Surrogate-model predictions

Q: What does ML-hybrid DFT (HSE06) give for Al on the Zr site paired with Li on the Zr site in baddeleyite (zirconia)?
A: The binding energy E_b ((Al_Zr-Li_Zr) (q = -4) formed from Al_Zr (q = -1) + Li_Zr (q = -3), positive means attraction) is -0.09 eV.

Task: estimate the ML-hybrid DFT (HSE06) result for As on the O site paired with an O vacancy in α-alumina (remark: shallow levels aren't counted).
Answer: (−/2−) CTL below the CBM 0.27 eV

Q: What does surrogate hybrid DFT (HSE06) give for Si on the S site paired with Ta on the Mo site in molybdenite (molybdenum disulfide) (P63/mmc, no. 194) (remark: shallow levels aren't counted)?
A: The (0/−) CTL above the VBM is 0.37 eV.

Task: estimate the surrogate hybrid DFT (HSE06) result for Ag on Hf's site next to Mg on Si's site in HfSiO4 (I41/amd).
Answer: binding energy E_b ((Ag_Hf-Mg_Si) (q = -2) formed from Ag_Hf (q = -1) + Mg_Si (q = -1), positive means attraction) 0.81 eV

Q: What does estimated hybrid DFT (HSE06) give for Cd on the Ga site paired with Fe at an interstitial site in hexagonal gallium nitride (remark: shallow levels aren't counted)?
A: The (0/−) CTL above the VBM is 3.18 eV.

Task: estimate the ML-predicted hybrid DFT (HSE06) result for Y migration by the vacancy mechanism in TiO2 (P42/mnm) (rutile, on Ti's site, paired with a vacancy of Ti, charge -5).
Answer: migration barrier 2.02 eV

Task: estimate the estimated hybrid DFT (HSE06) result for P on the In site paired with Zr on the In site in c-indium oxide.
Answer: binding energy E_b ((P_In-Zr_In) (q = +1) formed from P_In (q = 0) + Zr_In (q = +1), positive means attraction) 0.39 eV

Q: What does surrogate hybrid DFT (HSE06) give for N on the O site paired with an O interstitial in HZO (HfZrO4) (Pc, no. 7) (compositionally ordered alloy)?
A: The binding energy E_b ((N_O-O_i) (q = -3) formed from N_O (q = -1) + O_i (q = -2), positive means attraction) is -0.02 eV.

Q: What does ML-hybrid DFT (HSE06) give for Fe on the Ga site paired with Si on the Ga site in zinc-blende gallium arsenide (F-43m, no. 216)?
A: The binding energy E_b ((Fe_Ga-Si_Ga) (q = 0) formed from Fe_Ga (q = -1) + Si_Ga (q = +1), positive means attraction) is 0.34 eV.

Task: estimate the ML-predicted hybrid DFT (HSE06) result for Lu on Si's site next to N on O's site in α-quartz SiO2 (P3221).
Answer: binding energy E_b (neutral pair from neutral constituents, positive means attraction) 1.59 eV

Q: What does ML-DFT (r2SCAN) give for Sr migration by the interstitial mechanism in GaP (F-43m) (zinc-blende, charge +2)?
A: The migration barrier is 1.41 eV.

Task: estimate the ML-hybrid DFT (HSE06) result for Al on Mg's site next to S on O's site in MgO (Fm-3m).
Answer: binding energy E_b ((Al_Mg-S_O) (q = +1) formed from Al_Mg (q = +1) + S_O (q = 0), positive means attraction) 0.26 eV